crystal  space group  theory  states at the Fermi level [per eV per atom]
Y₃AuIn₃Si₂  No. 189  ML-r2SCAN  0.515
Zr3TaSiBi  C2/c  ML-r2SCAN  0.526
Y₃Ag₃Ge₂In  No. 189  ML-r2SCAN  0.290
La2Cu4AgAl3  P-4m2  ML-r2SCAN  0.665
SrGa₁₁  No. 141  ML-r2SCAN  0.342
SrIn₄Al  No. 191  ML-r2SCAN  0.422
Sn₄VMo₃  No. 47  ML-r2SCAN  0.555
Zr2AlGa9  P4/mmm  ML-r2SCAN  0.381
BaAu2AlSe4  I222  ML-r2SCAN+rVV10  0.346
Ba2Mg4AlNi2Ge4  Pc  ML-r2SCAN  0.351
Sc₂Zn₂Al  No. 1  ML-r2SCAN  0.685
RhPt₉Cu₂  No. 123  ML-r2SCAN  0.93
Zn₂InSi₄  No. 71  ML-r2SCAN  0.237
Ca₅ZrPd₆  No. 65  ML-r2SCAN  0.379
Ba4TiSi4Ni  P4mm  ML-r2SCAN  0.443
MoPt₉In₂  No. 123  ML-r2SCAN  0.493
Ti₃Zn₂Al  No. 123  ML-r2SCAN  0.461
Ba₂Ag₄In₃Al  No. 115  ML-r2SCAN  0.644
Mg₄Nb₃Al₃Sn₂Ir₁₀  No. 164  ML-r2SCAN  0.332
Hf3NiRh2Ga2Co  Amm2  ML-r2SCAN  0.482
LaPdMgAl2  P4/nmm  ML-r2SCAN  0.567
Sr₂Zn₃Ni₅  No. 115  ML-r2SCAN  0.587
SrB₂Ga₃  No. 63  ML-r2SCAN  0.208
GaIrPdIn  No. 216  ML-r2SCAN  0.422